melt-quenched amorphous gallium tantalum hafnium oxide (Ga₀.₅Ta₀.₄₂Hf₀.₀₈O₁.₉₆) by ML-r²SCAN with HSE06's shift (remark: a learned potential made the glass; this method failed a lab check) → predicted Tauc gap 4.86 eV
melt-quenched amorphous silicon boron phosphorus oxide (Si₀.₅₂B₀.₄₃P₀.₀₅O₁.₈₁) by ML-r²SCAN with HSE06's shift (remark: a learned potential made the glass; this method failed a lab check) → predicted Tauc gap 8.15 eV
melt-quenched amorphous silicon tantalum oxide (Si₀.₅₇Ta₀.₄₃O₂.₂₁₅) by ML-r²SCAN with HSE06's shift (remark: a learned potential made the glass; this method failed a lab check) → predicted Tauc gap 5.16 eV
melt-quenched amorphous Si-Sb-Se-Bi (21 at.% Sb, 19 at.% Se and 15 at.% Bi, balance Si) by ML-r²SCAN with HSE06's shift (remark: a learned potential made the glass; this method failed a lab check) → predicted Tauc gap 0.67 eV
amorphous Sc62La38 oxide by ML-r²SCAN with HSE06's shift (remark: a learned potential made the glass; this method failed a lab check) → predicted Tauc gap 5.28 eV
melt-quenched amorphous Si₃₄.₅La₅.₂O₂₇.₈N₃₂.₆ by ML-r²SCAN with HSE06's shift (remark: a learned potential made the glass; this method failed a lab check) → predicted Tauc gap 4.83 eV
melt-quenched amorphous Ta-Zr-O (cation ratio Ta:Zr = 77:23) by ML-r²SCAN with HSE06's shift (remark: a learned potential made the glass; this method failed a lab check) → predicted Tauc gap 4.70 eV
melt-quenched amorphous Te-Se-Ge (35 at.% Se and 22 at.% Ge, balance Te) by ML-r²SCAN with HSE06's shift (remark: a learned potential made the glass; this method failed a lab check) → predicted Tauc gap 0.94 eV
melt-quenched amorphous Si₁₇.₆Al₁₁.₆Y₁₀.₈O₄₂N₁₈ by ML-r²SCAN with HSE06's shift (remark: a learned potential made the glass; this method failed a lab check) → predicted Tauc gap 4.87 eV
melt-quenched amorphous Se-Ge-Sb (7 at.% Ge and 3 at.% Sb, balance Se) by ML-r²SCAN with HSE06's shift (remark: a learned potential made the glass; this method failed a lab check) → predicted Tauc gap 1.50 eV
melt-quenched amorphous Zr₂₁.₅Si₁₃.₂O₅₇.₅N₇.₈ by ML-r²SCAN with HSE06's shift (remark: a learned potential made the glass; this method failed a lab check) → predicted Tauc gap 4.35 eV
melt-quenched amorphous Ba-B-Mg-O (cation ratio Ba:B:Mg = 77:15:8) by ML-r²SCAN with HSE06's shift (remark: a learned potential made the glass; this method failed a lab check) → predicted Tauc gap 3.89 eV
amorphous Hf62Sc20La18 oxide by ML-r²SCAN with HSE06's shift (remark: a learned potential made the glass; this method failed a lab check) → predicted Tauc gap 5.49 eV
melt-quenched amorphous (Hf₀.₅₃Zr₀.₄₃Ti₀.₀₄)O₂ by ML-r²SCAN with HSE06's shift (remark: a learned potential made the glass; this method failed a lab check) → predicted Tauc gap 4.79 eV
melt-quenched amorphous silicon boron lithium phosphorus oxide (Si₀.₄₅B₀.₄₁Li₀.₀₇P₀.₀₇O₁.₇₂₅) by ML-r²SCAN with HSE06's shift (remark: a learned potential made the glass; this method failed a lab check) → predicted Tauc gap 7.86 eV
amorphous Al59Si41 oxynitride with 7% N by ML-r²SCAN with HSE06's shift (remark: a learned potential made the glass; this method failed a lab check) → predicted Tauc gap 5.88 eV